Approximate values: calculated results with some random noise added.

Q: What is the approximate r2SCAN meta-GGA lowest energy found at a separation of 3.36 Å relative to the nearest-neighbor pair (charge state 0) for fluorine on the oxygen site adjacent to nitrogen on the oxygen site in HfO2 (Pca2_1, orthorhombic)? A: 0.00 eV.
For the lowest energy found at a separation of 3.64 Å relative to the nearest-neighbor pair (charge state +2) of oxygen on the nitrogen site adjacent to zirconium on the aluminum site in wurtzite AlN (P6_3mc, hexagonal), approximate r2SCAN meta-GGA yields about -0.1 eV.
Q: What is the approximate r2SCAN meta-GGA lowest energy found at a separation of 3.79 Å relative to the nearest-neighbor pair (charge state 0) for Al on Zn's site next to N on O's site in InGaZnO4 (P2/m, an ordered alloy)? A: 0.51 eV.
[approximate r2SCAN meta-GGA] The lowest energy found at a separation of 4.84 Å relative to the nearest-neighbor pair (charge state 0) for sulfur on the arsenic site adjacent to zinc on the gallium site in CuAu-I ordered In0.5Ga0.5As (ordered alloy phase) is 0.18 eV.
Approximate r2SCAN meta-GGA predicts the lowest energy found at a separation of 4.25 Å relative to the nearest-neighbor pair (charge state 0) for fluorine on the oxygen site adjacent to yttrium on the zirconium site in zircon-type O4SiZr to be 0.18 eV.
The table lists the approximate r2SCAN meta-GGA lowest energy found at a separation of 3.79 Å relative to the nearest-neighbor pair (charge state -1) for Na on Zn's site next to S on O's site in wurtzite ZnO (P63mc) as about -0.27 eV.
